Y3FeGa in Fmmm by ML-DFT-r2SCAN → Drude plasma energy ħΩ_p 1.96 eV
MgIn4SnAu2 in P-3m1 by ML-DFT-r2SCAN → Drude plasma energy ħΩ_p 6.14 eV
DyPd2Ga in P63/mmc by ML-DFT-r2SCAN → Drude plasma energy ħΩ_p 5.29 eV
VWMo2 in Fm-3m by ML-DFT-r2SCAN → Drude plasma energy ħΩ_p 7.24 eV
IrNiZn6 in Pmm2 by ML-DFT-r2SCAN → Drude plasma energy ħΩ_p 5.36 eV
SrAu2 in P6/mmm by ML-DFT-r2SCAN → unscreened plasma frequency ωp from the r²SCAN functional 5.29 eV
Sc5Ir4Ge10 in P4/mbm by ML-DFT-r2SCAN → Drude plasma energy ħΩ_p 2.88 eV
AgAl2Ga in Amm2 by ML-DFT-r2SCAN → Drude plasma energy ħΩ_p 8.53 eV
Ti2PdZn3 in P6/mmm by ML-DFT-r2SCAN → Drude plasma energy ħΩ_p 3.18 eV
U2TiC2 in I4/mmm by ML-DFT-r2SCAN → Drude plasma energy ħΩ_p 2.94 eV
Hf2NbMn in P4/mmm by ML-DFT-r2SCAN → Drude plasma energy ħΩ_p 4.47 eV
Sr5SbS4 in Immm by ML-r2SCAN+rVV10 → Drude plasma energy ħΩ_p 1.72 eV
Mg6V11CoSn2Pb4 in C2 by ML-DFT-r2SCAN → unscreened plasma frequency ωp from the r²SCAN functional 1.25 eV
Pd4PtIn2Al in Pbam by ML-r2SCAN+rVV10 → Drude plasma energy ħΩ_p 5.27 eV
Eu6Mg2Bi3O6 in I-4m2 by ML-DFT-r2SCAN → Drude plasma energy ħΩ_p 1.12 eV
HfNb3 in Fm-3m by ML-DFT-r2SCAN → Drude plasma energy ħΩ_p 7.74 eV
YPd4As2 in P42/mnm by ML-DFT-r2SCAN → Drude plasma energy ħΩ_p 3.47 eV
DyAu2Al2 in I4/mmm by ML-DFT-r2SCAN → Drude plasma energy ħΩ_p 6.13 eV
Gd3Mn8Al in P63/mmc by ML-DFT-r2SCAN → Drude plasma energy ħΩ_p 1.59 eV
La4Ga5Cu2Sn6Au4 in Pmmn by ML-DFT-r2SCAN → Drude plasma energy ħΩ_p 3.01 eV
Sr2Cu4SbAs3 in P-4m2 by ML-DFT-r2SCAN → Drude plasma energy ħΩ_p 4.50 eV
B2Mg5Rh5 in Pmmm by ML-DFT-r2SCAN → Drude plasma energy ħΩ_p 4.02 eV
Hf2CoRh in P4/mmm by ML-DFT-r2SCAN → Drude plasma energy ħΩ_p 4.53 eV
Ca3Nb2Al6Zn2Au9 in Cm by ML-DFT-r2SCAN → Drude plasma energy ħΩ_p 2.85 eV